Estimated by a model fitted to DFT

estimated r2SCAN+rVV10 predicts that monoclinic manganese phosphorus trisulfide (001)/hexagonal molybdenum diselenide (0001) has a work of separation of 0.31 J/m².
estimated r2SCAN+rVV10 gives Fm-3m NaCl(100) on I-42d CuInSe2(101) a work of separation of 0.19 J/m².